Q: What does an ML model of a dielectric-dependent hybrid+SOC give for the PbZr₀.₂₅Ti₀.₇₅O₃/KNbO₃ interface, strained to NdScO₃ (001) (remark: this method failed a lab check)?
A: The conduction band offset ΔE_c (positive if lower in PbZr₀.₂₅Ti₀.₇₅O₃) is -0.39 eV.

Q: What does an ML model of a dielectric-dependent hybrid+SOC give for the β-Al₁.₅Ga₀.₅O₃/β-Al₁.₅In₀.₅O₃ interface, strained to β-AlGaO₃ (001) (remark: this method failed a lab check)?
A: The conduction band offset ΔE_c (positive if lower in β-Al₁.₅Ga₀.₅O₃) is -0.62 eV.

Q: What does an ML model of a dielectric-dependent hybrid+SOC give for the BaHf₀.₇₅Ti₀.₂₅O₃/LaSc₀.₂₅In₀.₇₅O₃ interface, strained to KTa₀.₇₅Nb₀.₂₅O₃ (001) (remark: this method failed a lab check)?
A: The conduction band offset ΔE_c (positive if lower in BaHf₀.₇₅Ti₀.₂₅O₃) is 1.37 eV.

Q: What does an ML model of a dielectric-dependent hybrid+SOC give for the SrZrO₃/KTa₀.₅Nb₀.₅O₃ interface, strained to BaZrO₃ (001) (remark: this method failed a lab check)?
A: The conduction band offset ΔE_c (positive if lower in SrZrO₃) is -2.25 eV.

Task: estimate the ML model of a dielectric-dependent hybrid+SOC result for the PbHfO₃/NaSbO₃ interface, strained to YScO₃ (001) (remark: this method failed a lab check).
Answer: conduction band offset ΔE_c (positive if lower in PbHfO₃) -1.65 eV

Q: What does an ML model of a dielectric-dependent hybrid+SOC give for the KTaO₃/SrZrO₃ interface, strained to SrGeO₃ (001) (remark: this method failed a lab check)?
A: The conduction band offset ΔE_c (positive if lower in KTaO₃) is 1.89 eV.

Q: What does an ML model of a dielectric-dependent hybrid+SOC give for the K₀.₅Na₀.₅SbO₃/La₀.₅Y₀.₅ScO₃ interface, strained to AgNbO₃ (001) (remark: this method failed a lab check)?
A: The conduction band offset ΔE_c (positive if lower in K₀.₅Na₀.₅SbO₃) is 3.95 eV.

Q: What does an ML model of a dielectric-dependent hybrid+SOC give for β-In0.25Ga1.75O3/β-Al0.75Ga1.25O3 on β-Al0.5In0.25Ga1.25O3(010) (remark: this method failed a lab check)?
A: The conduction band offset ΔE_c (positive if lower in β-In₀.₂₅Ga₁.₇₅O₃) is 0.97 eV.

Task: estimate the ML model of a dielectric-dependent hybrid+SOC result for the Ba₀.₅Pb₀.₅HfO₃/PbSnO₃ interface, strained to Sr₀.₅Pb₀.₅SnO₃ (001) (remark: this method failed a lab check).
Answer: conduction band offset ΔE_c (positive if lower in Ba₀.₅Pb₀.₅HfO₃) -1.17 eV

Q: What does an ML model of a dielectric-dependent hybrid+SOC give for LaAlO3/NaSbO3 on KTaO3(001) (remark: this method failed a lab check)?
A: The conduction band offset ΔE_c (positive if lower in LaAlO₃) is -3.01 eV.

Q: What does an ML model of a dielectric-dependent hybrid+SOC give for the PbHfO₃/SrZrO₃ interface, strained to NdScO₃ (001) (remark: this method failed a lab check)?
A: The conduction band offset ΔE_c (positive if lower in PbHfO₃) is 1.26 eV.

Q: What does an ML model of a dielectric-dependent hybrid+SOC give for Na0.5Ag0.5NbO3/Sr0.5Pb0.5Hf0.75Ge0.25O3 on PbTiO3(001) (remark: this method failed a lab check)?
A: The conduction band offset ΔE_c (positive if lower in Na₀.₅Ag₀.₅NbO₃) is 1.86 eV.

Q: What does an ML model of a dielectric-dependent hybrid+SOC give for the LaInO₃/La₀.₅Bi₀.₅ScO₃ interface, strained to Y₀.₅Bi₀.₅GaO₃ (001) (remark: this method failed a lab check)?
A: The conduction band offset ΔE_c (positive if lower in LaInO₃) is -0.61 eV.

Q: What does an ML model of a dielectric-dependent hybrid+SOC give for the CaZr₀.₇₅Ti₀.₂₅O₃/Ca₀.₅Pb₀.₅HfO₃ interface, strained to NdScO₃ (001) (remark: this method failed a lab check)?
A: The conduction band offset ΔE_c (positive if lower in CaZr₀.₇₅Ti₀.₂₅O₃) is 0.75 eV.

Q: What does an ML model of a dielectric-dependent hybrid+SOC give for β-Al1.5In0.25Ga0.25O3/β-Al0.75Ga1.25O3 on β-Al1.25In0.25Ga0.5O3(010) (remark: this method failed a lab check)?
A: The conduction band offset ΔE_c (positive if lower in β-Al₁.₅In₀.₂₅Ga₀.₂₅O₃) is -0.16 eV.

Task: estimate the ML model of a dielectric-dependent hybrid+SOC result for PbSnO3/NaSbO3 on La0.5Bi0.5ScO3(001) (remark: this method failed a lab check).
Answer: conduction band offset ΔE_c (positive if lower in PbSnO₃) -1.44 eV

Task: estimate the ML model of a dielectric-dependent hybrid+SOC result for the β-AlIn₀.₂₅Ga₀.₇₅O₃/β-ScGaO₃ interface, strained to β-Al₀.₂₅In₀.₂₅Ga₁.₅O₃ (010) (remark: this method failed a lab check).
Answer: conduction band offset ΔE_c (positive if lower in β-AlIn₀.₂₅Ga₀.₇₅O₃) 0.52 eV

Task: estimate the ML model of a dielectric-dependent hybrid+SOC result for K0.5Ag0.5Ta0.5Nb0.5O3/Ba0.5Sr0.5TiO3 on YScO3(001) (remark: this method failed a lab check).
Answer: conduction band offset ΔE_c (positive if lower in K₀.₅Ag₀.₅Ta₀.₅Nb₀.₅O₃) 0.21 eV

Q: What does an ML model of a dielectric-dependent hybrid+SOC give for La0.5Y0.5ScO3/SrTiO3 on NdScO3(001) (remark: this method failed a lab check)?
A: The conduction band offset ΔE_c (positive if lower in La₀.₅Y₀.₅ScO₃) is -2.56 eV.

Task: estimate the ML model of a dielectric-dependent hybrid+SOC result for the BaSnO₃/BiInO₃ interface, strained to KNbO₃ (001) (remark: this method failed a lab check).
Answer: conduction band offset ΔE_c (positive if lower in BaSnO₃) 1.38 eV

Task: estimate the ML model of a dielectric-dependent hybrid+SOC result for the SrSnO₃/CaHf₀.₂₅Sn₀.₇₅O₃ interface, strained to BaSnO₃ (001) (remark: this method failed a lab check).
Answer: conduction band offset ΔE_c (positive if lower in SrSnO₃) 1.05 eV

Q: What does an ML model of a dielectric-dependent hybrid+SOC give for Sr0.5Ca0.5HfO3/PbHf0.25Sn0.75O3 on KNbO3(001) (remark: this method failed a lab check)?
A: The conduction band offset ΔE_c (positive if lower in Sr₀.₅Ca₀.₅HfO₃) is -2.22 eV.

Task: estimate the ML model of a dielectric-dependent hybrid+SOC result for BiAl0.75Sc0.25O3/Ba0.5Ca0.5SnO3 on Ba0.5Sr0.5TiO3(001) (remark: this method failed a lab check).
Answer: conduction band offset ΔE_c (positive if lower in BiAl₀.₇₅Sc₀.₂₅O₃) -0.19 eV

Task: estimate the ML model of a dielectric-dependent hybrid+SOC result for the β-In₀.₂₅Ga₁.₇₅O₃/β-AlGaO₃ interface, strained to β-AlIn₀.₂₅Ga₀.₇₅O₃ (−201) (remark: this method failed a lab check).
Answer: conduction band offset ΔE_c (positive if lower in β-In₀.₂₅Ga₁.₇₅O₃) 0.89 eV